Estimates, from a fitted model

Columns: ML-estimated volume per atom V₀ [Å³]; ML-estimated bulk modulus [gigapascals]; ML-estimated thermal conductivity κ [W m⁻¹ K⁻¹]; ML-estimated Debye temperature [K]; ML-estimated formation enthalpy [eV/atom]
SrGe3O7: 12.62 100 2.35 421 -2.27
CaMgF₄: 12.44 79 5.00 483 -4.07
SrV2Al20: 17.19 90 14.1 439 -0.17
Fe2Ni(AsO4)2: 11.79 90 2.90 424 -1.52
EuMg₂As₂: 24.5 49 4.72 305 -1.11
AgIGa₂O₄: 15.84 90 2.02 265 -1.46
NbCl: 20.7 49 12.4 230 -0.90
CsY₅O₈: 15.62 120 2.69 429 -3.69